ML-r2SCAN+rVV10 with HSE06 band edges predicts that PrOCl(001) (P4/nmm) on a Cu₂ZnSnS₄(001) (I4̄) substrate, coincidence cell 2 (remark: 4f levels left out) has a valence offset (film less substrate) of -2.6 eV.

ML-HSE06 gives Na2WO4 [Fd-3m] an electronic permittivity of 2.7.

ML-r2SCAN+rVV10 predicts that Cu₂HfSe₂Te [Pccn] has a hole mass of 0.5 m_e.

ML-HSE06 gives a neutral As-site vacancy in As₁₂Mg₂NiSb₂Te [P2/c] (μ_As at the As-rich limit) a defect formation energy of 1.2 eV.

ML-r2SCAN+rVV10 predicts that a Mo(100) (Im3̄m)/LuMg(100) (Pm3̄m) junction (remark: this method failed a lab check) has a work of separation of 3.7 J/m².

ML-r2SCAN with HSE06 band edges gives Cu on the Ca site in CaCu₂GeSe₄ [I4̄2m] (remark: further charges may be stable) a transition level above valence band (0/-1) of 0.2 eV.

ML-r2SCAN gives Ca₄GeSe₅ [I4] (absolute temperature 300 K) an isotopically pure lattice thermal conductivity of 2.5 W/(m K).

ML-r2SCAN+U gives AgCo₂O₄ [Pmmn] a hole mass of 2.2 m_e.

ML-r2SCAN+rVV10 with HSE06 band edges gives Ir(111) on LaGaO3(120) (orthorhombic perovskite structure) an electron barrier of 2.9 eV.

ML-r2SCAN gives AlGa₄Pt [I422] a plasma frequency of 5.8 eV.

an ML model of a learned potential gives amorphous Si–Ta–Y–O (19.1 at.% Si, 10.8 at.% Ta, 1.9 at.% Y and 68.2 at.% O) a density of 4.0 g/cm³.

ML-r2SCAN gives PdIn on Ga2AsSb(001) an interface energy of 0.7 J/m².

an ML model of a learned potential predicts that amorphous Si79La21 oxynitride with 6% N has a density of 3.2 g/cm³.

ML-r2SCAN+rVV10 gives amorphous Si79W13Al8 oxide (remark: a learned potential made the glass) a Young's modulus of 58 GPa.

ML-r2SCAN gives Ag₃Al₂Ca₆Zn₃ [P4/nmm] a predicted band gap of 0.0 eV.

ML-r2SCAN+rVV10 with HSE06 band edges predicts that BiOI monolayer/Pd(110) (remark: this method failed a lab check) has an electron barrier of -0.2 eV.